SrAlB3O7 (space group Cmme); ML-r²SCAN; static dielectric constant 9.1
Rb2TiSnPb2O7 (space group Cmcm, orthorhombic); ML-r2SCAN+U, with HSE06's ε∞; static dielectric constant 14.0
Ba6TeSeS4 (space group P-3m1, trigonal); ML-r2SCAN and r2SCAN+rVV10; static dielectric constant 12.6
AgGaS2 (space group R3m); ML-r2SCANh; static dielectric constant 13.5
HgIn2Ge2Si3As4 (space group Cc, monoclinic); ML-r²SCAN; static dielectric constant 18.3
Ba7MgCr8O32 (space group P1, triclinic); ML-B3LYP; static dielectric constant 9.4
RaTiO3 (space group C2/m, monoclinic); ML-r2SCAN and HSE06; static dielectric constant 15.9
Pb2Na2ThS5 (space group C2/m, monoclinic); ML-r²SCAN; static dielectric constant 36.6